Estimates, from a fitted model

# ML-estimated bandgap [electronvolts]; ML-estimated Debye characteristic temperature [K]
Li₀.₉₅Rb₀.₀₅NbF₆ | 6.52 290
CdGa₁.₈₈La₀.₁₂Se₄ | 2.42 220
CsAgBr₀.₆₇Cl₁.₃₃ | 3.60 130
KCd₂InSe₄ | 2.08 160
InRe₂P₉O₉ | 2.58 340
Rb₂Pd₃S₄ | 1.66 170
Al₀.₀₇Ga₀.₉₃As [P6₃mc] | 1.52 340
La₃In₅S₁₂ | 1.76 270
Er₁.₄Tm₀.₆FeC₄ | 0.84 430
CuAl₀.₈₃Ga₀.₁₇O₂ [R3̄m] | 3.30 590
Sr₄Fe₂I₅O₄ | 2.46 190
LaHSe | 2.16 310
In₂La₀.₀₃B₀.₉₇P₃O₁₂ | 5.37 450
K0.9Rb0.1I | 5.84 130
K₀.₂Li₀.₈ZnN | 1.84 570
HfTe0.44Se1.56 [P-3m1] | 0.74 190